Estimates from a network trained on simulations for known or invented materials.

We ran ML-r2SCAN meta-GGA on trigonal SrPtIrO$_6$ (space group No. 149) and found that its polaron-renormalized hole effective mass is 4.7 mₑ.
When corundum-type Co$_4$Nb$_2$O$_9$ is calculated with ML-r2SCAN+U shifted to the HSE06 gap, the predicted optical absorption onset relative to E$_g$ is 0.095 eV.